Machine-learning estimates, not calculations

When a complex of Si in place of one Ge atom and a Zr_Ge substitution in rutile GeO2 is calculated with ML-predicted HSE06, the binding energy (positive if they attract) (Fermi level at the valence band's top) is 0.08 eV.

We ran ML-estimated HSE06 on the first-neighbour pair formed by the Li_i defect and Se substituting for O in monoclinic HfO2 and found that its binding energy evaluated at the conduction band's bottom is 0.45 eV.

We ran estimated HSE06 on the nearest-neighbour pair of Sn on the Y sublattice and Al on the Y sublattice in bixbyite Y2O3 and found that its binding energy (positive if they attract) (Al_Y(0) + Sn_Y(-1) → Al_Y–Sn_Y(-1)) is 0.32 eV.

When the nearest-neighbour pair of Cr at an interstitial site and C at an interstitial site in diamond is calculated with ML-HSE06, the binding energy (positive if they attract) (between neutral defects) is 5.87 eV.

We ran surrogate HSE06 on the As_P-B_In complex in cubic InP (F-43m) and found that its binding energy (positive if they attract) (Fermi level at the valence band's top) is 0.16 eV.

We ran surrogate HSE06 on a complex of a single B atom replacing Ge and a single Fe interstitial at nearest-neighbour separation in germanium and found that its binding energy (positive if they attract) (B_Ge(-1) + Fe_i(+1) → B_Ge–Fe_i(0)) is 0.47 eV.

When a complex of the O vacancy and an extra, interstitial K atom in monoclinic ZrO2 is calculated with ML-HSE06, the association energy for v_O(-1) + K_i(0) → v_O–K_i(-1) is 1.06 eV.

When beryllium in place of one gallium atom next to molybdenum in place of one gallium atom in zinc-blende GaAs is calculated with ML-HSE06, the binding energy (positive if they attract) (Fermi level at mid-gap) is 0.31 eV.

When the C_Si-In_Si pair in β-Si3N4 is calculated with ML-estimated HSE06, the binding energy (positive if they attract) (C_Si(0) + In_Si(0) → C_Si–In_Si(0)) is 1.29 eV.

When Be replacing a Hf atom paired with a Ti_Hf substitution in HfZrO4 (Pc) (an ordered alloy) is calculated with surrogate HSE06, the complex binding energy, Be_Hf(-1) + Ti_Hf(0) → Be_Hf–Ti_Hf(-1) is 0.29 eV.

When an extra, interstitial H atom beside a Mg atom occupying a Ga site in wurtzite GaN is calculated with ML-predicted HSE06, the fixed-charge binding energy for Mg_Ga(-1) + H_i(+1) → Mg_Ga–H_i(0) is 1.12 eV.

When B on N's site next to Ti on B's site in bulk hexagonal BN is calculated with surrogate HSE06, the binding energy of the +3 complex is 0.71 eV.

We ran ML-predicted HSE06 on an extra, interstitial Na atom beside O on the Si site in zircon, ZrSiO4 and found that its stabilization energy of the pair in O_Si(+1) + Na_i(+1) → O_Si–Na_i(+2) is 0.44 eV.

When the first-neighbour pair formed by Ga substituting for O and the Ta-on-Al substitution in sapphire (Al2O3) is calculated with ML-HSE06, the fixed-charge binding energy for Ga_O(-2) + Ta_Al(0) → Ga_O–Ta_Al(-2) is 1.77 eV.

When Mg occupying one Al site and C at a site normally held by Al on neighbouring sites in wurtzite AlN (P63mc) is calculated with ML-estimated HSE06, the equilibrium binding energy at the valence band's top is 0.79 eV.

When an extra F atom between lattice sites directly beside interstitial Li in α-quartz SiO2 (P3221) is calculated with estimated HSE06, the fixed-charge binding energy for F_i(-1) + Li_i(+1) → F_i–Li_i(0) is 1.49 eV.

We ran ML-estimated HSE06 on a complex of Sn replacing a Si atom and Zr in place of one Si atom in hafnon, HfSiO4 and found that its binding energy of the complex formed via Sn_Si(0) + Zr_Si(+1) → Sn_Si–Zr_Si(+1) is 0.11 eV.

When F on Sb's site next to Ti on Ga's site in zinc-blende GaSb (F-43m) is calculated with estimated HSE06, the E_B (neutral) is 0.92 eV.

We ran surrogate HSE06 on the Zn_Si-Na_i pair in diamond cubic Si (Fd-3m) and found that its binding energy (positive if they attract) (Fermi level at the conduction band's bottom) is 1.12 eV.

We ran surrogate HSE06 on Mg substituting for Ga next to one Sn atom in place of a host In atom in InGaZnO4 (P2/m) (an ordered alloy) and found that its binding energy at E_F = the valence band's top is -0.01 eV.

When a nearest-neighbor pair of Cl at an O site and As on the O site in hexagonal La2O3 (P-3m1) is calculated with ML-HSE06, the binding energy (positive if they attract) (As_O(-1) + Cl_O(-1) → As_O–Cl_O(-2)) is 0.51 eV.

When In at a site normally held by Sn paired with In at a site normally held by Sn at nearest-neighbour distance in rutile SnO2 (P42/mnm) is calculated with ML-HSE06, the binding energy (positive if they attract) (Fermi level at the conduction band's bottom) is -0.39 eV.

When Zn at a site normally held by Ga and the Sn_Ga substitutional defect on neighbouring sites in In0.5Ga0.5As, with In and Ga in alternate (001) planes (the real alloy is mostly random) is calculated with estimated HSE06, the pair binding energy at total charge 0 is 0.26 eV.

When B occupying one Be site as a nearest neighbour of substitutional B on the Be site in wurtzite BeO is calculated with ML-estimated HSE06, the pair binding energy (B_Be(-1) + B_Be(-1) → B_Be–B_Be(-2)) is 1.24 eV.

We ran ML-predicted HSE06 on interstitial Cr next to interstitial Li in wurtzite ZnO (P63mc) and found that its binding energy (positive if they attract) (Cr_i(+1) + Li_i(+1) → Cr_i–Li_i(+2)) is -0.3 eV.

When a complex of Ga replacing a Sc atom and In substituting for Sc in cubic Sc2O3 (Ia-3) is calculated with ML-predicted HSE06, the fixed-charge binding energy (q = -2) is 0.1 eV.

We ran estimated HSE06 on the 1NN complex of one O atom in an interstitial position with an empty Ga lattice site in zinc-blende GaP and found that its pair binding energy for a Fermi level at mid-gap is 0.83 eV.

When a complex of Cr in place of one Si atom and an extra, interstitial H atom in 4H-SiC is calculated with ML-predicted HSE06, the binding energy (positive if they attract) (Cr_Si(0) + H_i(+1) → Cr_Si–H_i(+1)) is 0.9 eV.

We ran surrogate HSE06 on substitutional Mn on the Ga site in the first coordination shell of the C_O substitutional defect in β-Ga2O3 (C2/m) and found that its binding energy (positive if they attract) (C_O(+4) + Mn_Ga(+1) → C_O–Mn_Ga(+5)) is -0.45 eV.

When Nb substituting for W in the first coordination shell of Ca on the W sublattice in 2H-WSe2 (P63/mmc) is calculated with estimated HSE06, the binding energy of the complex formed via Ca_W(-3) + Nb_W(-1) → Ca_W–Nb_W(-4) is -1.25 eV.

We ran ML-estimated HSE06 on Te on Se's site next to a vacancy of Se in zinc-blende ZnSe and found that its E_B (neutral) is 0.35 eV.

When Cl on the O sublattice as a nearest neighbour of the F_O substitutional defect in cuprite Cu2O is calculated with ML-predicted HSE06, the binding energy (positive if they attract) (Cl_O(+1) + F_O(-1) → Cl_O–F_O(0)) is 0.6 eV.